Estimates, from a fitted model

# ML-estimated thermal conductivity [W m⁻¹ K⁻¹]
TmNiPb: 14
In₆K₁₁Sb₉: 1.2
Cd0.86Be0.14Se: 2.3
Al₀.₁Ga₀.₉N: 32
Mg₈Mn₂SiSn₅: 5.5
CsY0.98Er0.02F4: 1.7
Zr₃As₄Pd₃ (I-43d, No. 220): 3.3
Na₄Cl₂O: 2.2